Calculated results with some random noise added

At the approximate HSE06 hybrid DFT level, F_O-Cl_O in monoclinic ZrO2 (P2_1/c) shows a complex binding energy for (Cl_O–F_O) (q = 0) from Cl_O (q = 0) + F_O (q = 0) (> 0 is attractive) of 0.36 eV. According to approximate HSE06 hybrid DFT, F_N-B_Ga in wurtzite GaN has an E(2+/0) - E_VBM of 3.34 eV. At the approximate HSE06 hybrid DFT level, V_Si-Hf_Si in beta-Si3N4 (remark: Hf_Si–v_Si(0) can rearrange into a lower defect; the host may rearrange around Hf_Si–v_Si(0); Hf_Si–v_Si can rearrange into a lower defect; v_Si can rearrange into a lower defect) shows a complex binding energy for neutral defects (> 0 is attractive) of 1.95 eV. According to approximate HSE06 hybrid DFT, Y_Zr-Ga_Hf in hafnium zirconium oxide HfZrO4 (Pc) (compositionally ordered alloy) has a complex binding energy for (Ga_Hf–Y_Zr) (q = 0) from Ga_Hf (q = 0) + Y_Zr (q = 0) (> 0 is attractive) of 1.28 eV. At the approximate HSE06 hybrid DFT level, Lu on Hf's site next to Lu on Hf's site in monoclinic HfO2 (P21/c) (remark: the host may rearrange around Lu_Hf–Lu_Hf(0)) shows a complex binding energy for neutral defects (> 0 is attractive) of 1.47 eV. At the approximate HSE06 hybrid DFT level, Ca_Y-Ca_Y in C-type Y2O3 shows an E_CBM - E(0/2-) of 4.25 eV. At the approximate HSE06 hybrid DFT level, an O_N center in w-AlN shows an E(1+/1-) - E_VBM of 5.44 eV. According to approximate HSE06 hybrid DFT, Cu_i-B_Si in α-quartz SiO2 (P3_221) has an E(1+/0) - E_VBM of 2.34 eV. At the approximate HSE06 hybrid DFT level, C on B's site next to C on B's site in h-BN (P63/mmc) shows a complex binding energy for (C_B–C_B) (q = +1) from C_B (q = 0) + C_B (q = +1) (> 0 is attractive) of -0.05 eV. At the approximate HSE06 hybrid DFT level, Ga on Al's site next to interstitial Cu in alpha-Al2O3 (R-3c) (remark: the host may rearrange around Ga_Al–Cu_i(-1)) shows an E(1+/1-) - E_VBM of 5.92 eV. According to approximate HSE06 hybrid DFT, N_i-C_i in diamond cubic Si has a complex binding energy for neutral defects (> 0 is attractive) of 3.62 eV. At the approximate HSE06 hybrid DFT level, P_Si-B_Si in 3C-SiC (F-43m) shows a complex binding energy for (B_Si–P_Si) (q = 0) from B_Si (q = -1) + P_Si (q = +1) (> 0 is attractive) of 0.77 eV. According to approximate HSE06 hybrid DFT, Zn_Ga-Fe_Ga in monoclinic Ga2O3 has a complex binding energy for (Fe_Ga–Zn_Ga) (q = 0) from Fe_Ga (q = 0) + Zn_Ga (q = 0) (> 0 is attractive) of 0.3 eV. According to approximate HSE06 hybrid DFT, H_i-V_La in A-La2O3 has a complex binding energy for (V_La–H_i) (q = -4) from V_La (q = -3) + H_i (q = -1) (> 0 is attractive) of -0.22 eV. At the approximate HSE06 hybrid DFT level, Sn_In-Li_Zn in indium gallium zinc oxide InGaZnO4 (P2/m) (compositionally ordered alloy) shows a complex binding energy for neutral defects (> 0 is attractive) of 2.5 eV. According to approximate HSE06 hybrid DFT, P hopping between interstitial positions in zircon-type ZrSiO4 (I4_1/amd) (5+ charge state) (remark: r2SCAN's barrier changed by -0.30 eV from the smaller supercell to the larger, so it may not be converged in the cell's size; In r2SCAN a form with the displaced host atom further from the guest, or the host further rearranged, lies up to 0.6 eV below the lowest compact form) has a barrier to migration in the [0 0 1] direction of 2.12 eV. According to approximate r2SCAN meta-GGA, W hopping between interstitial positions in zinc blende ZnSe (F-43m) (3+ charge state, unpaired electrons: 3) has an E_mig for 3D diffusion of 1.43 eV. At the approximate HSE06 hybrid DFT level, V_O-V_O in magnesium oxide MgO (Fm-3m) shows a complex binding energy for n-type limit, EF = Ec (> 0 is attractive) of 0 eV. According to approximate r2SCAN meta-GGA, Ti-vacancy-assisted migration of Ti-site Co in rock salt TiN (Fm-3m) (remark: The lowest form has the vacancy as far from the guest as the definition allows, so they may repel, and be kept together only by the definition) has an E_mig for 3D diffusion of 3.23 eV. According to approximate HSE06 hybrid DFT, Te on Sb's site next to a vacancy of Ga in zinc-blende GaSb (F-43m) has a complex binding energy for neutral defects (> 0 is attractive) of 1.43 eV.